Formula & Space group & System & Theory & Remark & Result \\
\hline
CrSBr(001)/Zn$_3$P$_2$(001) junction & - & - & ML-r2SCAN+rVV10 & this method failed a lab check & ideal work of separation 0.35 J/m² \\
Ca3Cu4Ir4 & Immm & (015) surface & ML-r2SCAN & - & E$_{vac}$ − E$_F$ 3.67 eV \\
monolayer antimonene on AuAl2(111) & - & - & ML-r2SCAN+rVV10 with HSE06 band edges & this method failed a lab check & φ$_{Bn}$ 0.73 eV \\
PdPt4Au & C2/m & - & ML-r2SCAN & - & elastic shear modulus 50 GPa \\